crystal; symmetry; system; method; remark; result
monoclinic BaAs3S9; #14; at a temperature of 300 K; ML-r²SCAN; -; isotopically pure lattice thermal conductivity 0.52 W/(m K)
monoclinic Ti2HfN4; #13; neutral nitrogen-site vacancy (V_N), N-rich; ML-r²SCAN; -; defect formation energy 1.38 eV
CsNbF6; P42/mcm; (001) surface, from the bulk band edges; ML-r²SCAN; -; ionization energy 9.35 eV
In0.6875Al0.3125As/In0.5Al0.5As0.9375P0.0625 on AlAs0.55Sb0.45(001); -; -; ML-HSE06+SOC; this method failed a lab check; hole barrier from the first layer into the second 0.17 eV
tetragonal Mg2PtSr2; #139; -; ML-r²SCAN; -; plasma frequency 4.27 eV
chalcopyrite AgAlTe2(110)/palmierite-type Sr3V2O8(0001) junction; -; -; ML-r2SCAN+rVV10 with HSE06 band edges; -; valence offset (film less substrate) 2.43 eV
orthorhombic ScSbTe3; #62; manganese substitutional on scandium (Mn_Sc); ML-r2SCAN+rVV10 with HSE06 band edges; further charges may be stable; transition level above valence band (0/-1) 0.33 eV
rhombohedral Ni2NaO4; #166; (02-21) slab; ML-r²SCAN; -; surface energy 0.87 J/m2